Surrogate-model predictions

Task: estimate the ML-r2SCAN+rVV10 result for an Ag(001)/Co2Si-structured Ni$_2$Si(101) stack (remark: this method has passed no lab check, and failed one on pairs that react).
Answer: interface separation energy 2.54 J/m2

Q: What does ML-r2SCAN+rVV10 give for P63/mmc PdTe(10-11) on Pnma PdGe(111)?
A: The work of separation per unit area is 1.8 J/m2.